# Properties predicted by machine learning (not first-principles results)

At the ML-r2SCAN level, IrTe2/O-terminated diamond(100) shows an interface energy per unit area of -0.8 J m-2. At the ML-r2SCAN level, PtSi/ZnO(0001) shows an interface energy per unit area of -0.5 J m-2. According to ML-r2SCAN, WGe2/CdS(10-10) has an interface energy per unit area of 1.3 J m-2. At the ML-r2SCAN level, ScB2/GaP(100) shows an interface energy per unit area of 0.7 J m-2. According to ML-r2SCAN, VPd3/Si(100), with segregated F has an interface energy per unit area of -1.3 J m-2. According to ML-r2SCAN, TiIr3/3C-SiC(100) has an interface energy per unit area of 1.7 J m-2. At the ML-r2SCAN level, ZrRu2/Ge(110) shows an interface energy per unit area of 0.2 J m-2. According to ML-r2SCAN, PtGe/AlGaN2(000-1) has an interface energy per unit area of 1.8 J m-2.